# Estimates from a network trained on simulations for possibly hypothetical materials (not calculations)

ML-r2SCAN+rVV10 with HSE06 band edges run on Fm-3m CsH(100) on I4/mmm CaO2(001) finished: valence offset (film less substrate) = 2.24 eV
ML-r2SCAN+rVV10 with HSE06 band edges run on cubic SrO (100)/rhombohedral Sr₃P₂O₈ (0001) heterojunction finished: valence offset (film less substrate) = 1.44 eV
ML-r2SCAN+rVV10 with HSE06 band edges run on I4/mcm KN3(001) on Pm-3m SrTiO3(100) finished: valence offset (film less substrate) = 0.40 eV
ML-r2SCAN+rVV10 with HSE06 band edges run on orthorhombic AlGaN₂ (010) [wurtzite (10-10)]/tetragonal Bi₂OS₂ (001) heterojunction finished: valence offset (film less substrate) = -1.05 eV
ML-r2SCAN+rVV10 with HSE06 band edges run on C2/c BiO2(001) on P-3m1 La2O3(0001), fit 2 finished: valence offset (film less substrate) = -0.55 eV
ML-r2SCAN+rVV10 with HSE06 band edges run on hexagonal InN (11-20)/tetragonal CuInS₂ (103) heterojunction finished: valence offset (film less substrate) = -0.60 eV
ML-r2SCAN+rVV10 with HSE06 band edges run on monoclinic Ga₂Se₃ (010)/hexagonal MoSe₂ (0001) heterojunction finished: valence offset (film less substrate) = -0.32 eV
ML-r2SCAN+rVV10 with HSE06 band edges run on P21/c La2SiO5(100) on Pm-3m CsPbCl3(110) finished: valence offset (film less substrate) = -2.13 eV
ML-r2SCAN+rVV10 with HSE06 band edges run on F-43m GaN(100) on Pnma Bi2S3(100) finished: valence offset (film less substrate) = -0.63 eV
ML-r2SCAN+rVV10 with HSE06 band edges run on R-3c AlF3(10-14) on Fm-3m PbSe(110) finished: valence offset (film less substrate) = -6.92 eV
ML-r2SCAN+rVV10 with HSE06 band edges run on stannite Ag₂ZnSnS₄ (001)/vacancy-ordered double perovskite Cs₂ZrCl₆ (110) heterojunction finished: valence offset (film less substrate) = 3.18 eV
ML-r2SCAN+rVV10 with HSE06 band edges run on cubic BAs (110)/tetragonal LaOBr (001) heterojunction finished: valence offset (film less substrate) = 2.27 eV